Surrogate-model predictions

Formula; Method; Remark; Result
Pnma PdSi(011) on Fm-3m Rh(111); estimated r2SCAN+rVV10; -; separation work 3.85 J/m^2
ScAs(100) on a Be(10-11) substrate; estimated r2SCAN+rVV10; -; separation work 1.4 J/m^2
Ba(110) on CaO(001); estimated r2SCAN+rVV10; this method failed a lab check: a work of adhesion's change between two substrates; ideal work of separation (W_sep) 0.42 J/m^2
P63/mmc La(0001) on Fm-3m ZrN(100); estimated r2SCAN+rVV10; -; separation work 2.09 J/m^2
V(100) on a BiInO3(110) substrate; estimated r2SCAN+rVV10; this method failed a lab check: work of separation; separation work 3.04 J/m^2
SrMg(100) on a PtCoO2(0001) substrate; estimated r2SCAN+rVV10; -; separation work 4.65 J/m^2
PdSb2(110) on a RuSb2(010) substrate; estimated r2SCAN+rVV10; this method failed a lab check: work of separation; separation work 1.57 J/m^2
CoAl(110) on a Zn3Mo2O9(001) substrate; estimated r2SCAN+rVV10; this method failed a lab check: work of separation; separation work 1.31 J/m^2
MgB2(0001) on a PrMg2(111) substrate; estimated r2SCAN+rVV10; -; separation work 4.07 J/m^2
Pd(110) on a SrSe(100) substrate; estimated r2SCAN+rVV10; this method failed a lab check: work of separation; separation work 1.45 J/m^2
ZnGeN2(010) on a Cu3TaS4(110) substrate; estimated r2SCAN+rVV10; -; separation work 0.92 J/m^2
VRh3(100) on a V6C5(0001) substrate; estimated r2SCAN+rVV10; -; separation work 5.86 J/m^2